Estimates from a network trained on simulations for materials that may not exist (not calculations).

the Cu(111)–LaInO3(100) interface was studied in ML-r²SCAN+rVV10 (remark: this method failed a lab check), where its work of separation equals 1.37 J/m². the La(111)–corundum-type In2O3(01−12) interface was studied in ML-r²SCAN+rVV10 (remark: this method failed a lab check), where its work of separation equals 3.31 J/m². Within ML-r²SCAN+rVV10, the Ag(111)–Nb2C(01−12) interface (remark: this method failed a lab check) is found to have a work of separation of 2.49 J/m². the Sb(0001)–AlPO4(10−12) interface was studied in ML-r²SCAN+rVV10 (remark: this method failed a lab check), where its work of separation equals 0.19 J/m².